# Neural-network predictions for possibly hypothetical materials

compound & space group & case & method & E$_f$ (close antisite pair) [eV] \\
\hline
Pb$_3$Sn & P6$_3$/mmc & pair of Sn_Pb and Pb_Sn antisite defects, charge: 0 & ML-r2SCAN meta-GGA & 0.03 \\
Ca$_5$Y$_6$Sc$_4$O$_{20}$ & I4$_1$/amd & pair of Ca_Y and Y_Ca antisite defects, charge: 0 & ML-r2SCAN meta-GGA & 0.32 \\
As$_3$AuSe$_2$ & C2 & pair of As_Se and Se_As antisite defects, charge: 0 & ML-r2SCAN+rVV10 & 0.44 \\
Sr$_2$Ga$_2$O$_5$ & Ima2 & pair of Sr_Ga and Ga_Sr antisite defects, charge: 0 & ML-r2SCAN meta-GGA & 3.21 \\
CaPd$_3$Sn & Cmcm & pair of Pd_Sn and Sn_Pd antisite defects, charge: 0 & ML-r2SCAN meta-GGA & 1.25 \\
LiCaAs & P4/nmm & Li and Ca on each other's sites, charge: 0 & ML-r2SCAN+rVV10 & 1.91 \\
CaCdTi2O6 & Pm & Cd and Ti on each other's sites, charge: 0 & ML-r2SCAN meta-GGA & 1.64 \\
ordered In$_{1.5}$Ga$_{0.5}$O$_3$ & Ia-3 & pair of Ga_In and In_Ga antisite defects, charge: 0 & ML-r2SCAN meta-GGA & 0.00 \\
NaGeSi$_2$As$_3$ & Pnma & pair of As_Ge and Ge_As antisite defects, charge: 0 & ML-r2SCAN+rVV10 & 0.85 \\
HgZn$_2$Se$_3$ & Cc & pair of Hg_Zn and Zn_Hg antisite defects, charge: 0 & ML-r2SCAN+rVV10 & 0.05 \\
Hf$_4$ZnC$_3$ & P6$_3$/mmc & pair of Zn_Hf and Hf_Zn antisite defects, charge: 0 & ML-r2SCAN meta-GGA & 3.94 \\
magnesium silicon arsenide (MgSiAs$_2$) & I-42d & pair of Si_Mg and Mg_Si antisite defects, charge: 0 & ML-r2SCAN meta-GGA & 1.75 \\
Nb$_4$AuInC$_2$ & P-6m2 & pair of Au_C and C_Au antisite defects, charge: 0 & ML-r2SCAN meta-GGA & 2.85 \\
CsTeO2(NO3)3 & R-3c & Cs and Te on each other's sites, charge: 0 & ML-r2SCAN meta-GGA & 5.27 \\
SrFeF$_4$ & C2/c & pair of Fe_Sr and Sr_Fe antisite defects, charge: 0 & ML-r2SCAN+U & 1.41 \\
Ca$_2$MnCrO$_6$ & P-1 & pair of Cr_Mn and Mn_Cr antisite defects, charge: 0 & ML-r2SCAN+U & -0.08 \\
GaAu$_3$ & Pm-3m & pair of Au_Ga and Ga_Au antisite defects, charge: 0 & ML-r2SCAN meta-GGA & 0.16 \\
Mg10In3S2N5 & Cm & In and Mg on each other's sites, charge: 0 & ML-r2SCAN meta-GGA & 0.75 \\
Sr$_7$In$_2$Sn$_7$O$_{24}$ & Pnma & pair of Sr_Sn and Sn_Sr antisite defects, charge: 0 & ML-r2SCAN meta-GGA & 3.30 \\
antimony arsenide (SbAs) & P2$_1$3 & pair of Sb_As and As_Sb antisite defects, charge: 0 & ML-r2SCAN meta-GGA & 0.38 \\
Sc$_2$NiO$_2$ & I4/mmm & pair of Ni_Sc and Sc_Ni antisite defects, charge: 0 & ML-r2SCAN meta-GGA & 4.76 \\
Ba6Sr4Cr5O25 & C2/c & Ba and Cr on each other's sites, charge: 0 & ML-r2SCAN meta-GGA & 5.89 \\
CuNi9Sn6B3Pd12 & I4/mmm & Ni and Pd on each other's sites, charge: 0 & ML-r2SCAN meta-GGA & 0.03 \\
PrNiIn$_4$ & Cmcm & pair of In_Ni and Ni_In antisite defects, charge: 0 & ML-r2SCAN meta-GGA & 1.62 \\